{"formula": "ordered Hg0.5Mg0.5Se0.5S0.5", "sg": "R3m, rhombohedral", "case": "P_S", "xc": "ML-HSE06", "remark": "further charges may be stable", "(+/0) CTL above the VBM [eV]": 0.19}
{"formula": "PdSi", "sg": "P213, cubic", "case": "diffusion of interstitial silicon, path: the easiest", "xc": "ML-r2SCAN on a learned potential's paths", "migration barrier Em [eV]": 0.36}